{"formula": "Na(110)/Ta2O5(100) stack", "xc": "ML-r2SCAN+rVV10 with HSE06 band edges", "n-SBH [eV]": 0.26}
{"formula": "W(110)/NbC(001) stack", "xc": "ML-r2SCAN+rVV10", "remark": "this method failed a lab check", "interfacial work of separation [J/m²]": 3.98}
{"formula": "Ta5Ti8Cr3Si9W3", "sg": "#216", "case": "neutral V_{W}, W-rich", "xc": "ML-r2SCAN", "defect formation energy [eV]": 1.75}
{"formula": "CdS(000-1) covered by Au3Cu", "xc": "ML-r2SCAN with HSE06 band edges", "remark": "this method failed a lab check", "n-SBH [eV]": 0.51}
{"formula": "AlBiSbSe", "sg": "#189", "case": "(10-12) facet", "xc": "ML-r2SCAN", "E_surf [J/m²]": 0.27}
{"formula": "Nb6AlSn intermetallic", "sg": "#162", "xc": "ML-r2SCAN", "B_0 [GPa]": 167}
{"formula": "BeTeO3·H2O", "sg": "P212121", "xc": "ML-r2SCAN", "static relative permittivity": 7.9}
{"formula": "KLiWO4·H2O", "sg": "#61", "case": "oxygen vacancy diffusion, ion charge: -2, path: the easiest", "xc": "ML-r2SCAN on a learned potential's paths", "diffusion energy barrier [eV]": 0.59}